| compound | space group | theory | remark | result |
|---|---|---|---|---|
| Ti2AsPt2CuZn2 | P-4m2 | ML-r²SCAN | - | predicted VBM–CBM gap 0.00 eV |
| F in Pt at 900 K | - | ML-r²SCAN | - | ΔG_seg (bulk → GB) -0.57 eV |
| amorphous Ta56Mo44 oxide | - | ML-r²SCAN with HSE06's shift | a learned potential made the glass; this method failed a lab check | predicted Tauc gap 4.07 eV |
| Ac2PaV6GaRh2O24 | Cmmm | ML-r²SCAN, quasi-harmonic to first order | - | r2SCAN-calculated average linear thermal expansivity at T = 300 K 3.7 ppm/K |